Surrogate-model predictions

With ML-estimated HSE06, we obtain for the Cu_i-H_i pair in low quartz (SiO2) a binding energy (positive if they attract) (Cu_i(+1) + H_i(-1) → Cu_i–H_i(0)) of 2.32 eV.

Calculations on the nearest-neighbour configuration of the Cr interstitial and a single N atom replacing Si in silicon with ML-HSE06 yield a neutral complex dissociation energy of 2.1 eV.

With ML-predicted HSE06, we obtain for an extra N atom between lattice sites and substitutional Sb on the Cu site on neighbouring sites in cuprite Cu2O a binding energy (positive if they attract) (Sb_Cu(0) + N_i(-1) → Sb_Cu–N_i(-1)) of 0.34 eV.

With estimated r2SCAN, we obtain for Ta_int, q = 0 in GaN (wurtzite) a rate-limiting migration barrier of 1.33 eV.

Calculations on a complex of the Cr_i defect and N occupying one O site at nearest-neighbour separation in polar orthorhombic HfO2 with surrogate HSE06 yield a charge-conserving binding energy for N_O(-1) + Cr_i(-3) → N_O–Cr_i(-4) of -0.16 eV.

Calculations on the Mg_Ta-V_Ta pair in Ta (bcc) with ML-predicted r2SCAN yield a migration barrier of 0.79 eV.

With estimated r2SCAN, we obtain for Hf(i) in charge state +4 in GaSb (F-43m) (zinc-blende) a long-range migration barrier of 1.7 eV.

Calculations on a Hf_B substitution paired with a missing N atom in cubic BN with ML-estimated HSE06 (remark: shallow levels aren't counted) yield a thermodynamic charge transition level (+1/0) from the valence band of 2.99 eV.

Calculations on an interstitial O atom as a nearest neighbour of a single Br atom replacing O in HfZrO4 (Pc) (an ordered alloy) with estimated HSE06 yield a complex binding energy, Br_O(-1) + O_i(-2) → Br_O–O_i(-3) of 0.67 eV.

Calculations on a complex of a single Ca atom replacing Al and K at an interstitial site at nearest-neighbour separation in α-Al2O3 with surrogate HSE06 (remark: shallow levels aren't counted) yield a +1/0 level, VBM-referenced of 0.78 eV.

With ML-estimated HSE06, we obtain for a vacancy on the Zr sublattice directly beside the V_Zr defect in monoclinic ZrO2 a binding energy (positive if they attract) (v_Zr(-4) + v_Zr(-4) → v_Zr–v_Zr(-8)) of -1.56 eV.

Calculations on aluminum on the scandium site next to an indium atom occupying a scandium site in bixbyite Sc2O3 with ML-HSE06 (remark: shallow levels aren't counted) yield a 0/-2 level relative to the VBM of 5.31 eV.

With ML-predicted r2SCAN meta-GGA, we obtain for migration of the vanadium interstitial in tetragonal tin monoxide (P4/nmm, #129) (doubly positive) a migration barrier of 0.94 eV.

With ML-HSE06, we obtain for interstitial N adjacent to Pd substituting for C in beta-SiC a binding energy (attraction positive) for Pd_C(0) + N_i(0) → Pd_C–N_i(0) of 1.57 eV.

With surrogate HSE06, we obtain for a complex of rhenium in place of one indium atom and tungsten replacing an indium atom in bixbyite In2O3 (Ia-3) a binding energy (positive if they attract) (Re_In(+1) + W_In(+3) + e⁻ → Re_In–W_In(+3)) of -0.12 eV.

With ML-estimated HSE06, we obtain for the nearest-neighbour configuration of La occupying one Al site and a single Cr interstitial in wurtzite AlN (remark: shallow levels aren't counted) a 0/-1 charge-state transition energy above the VBM of 5.25 eV.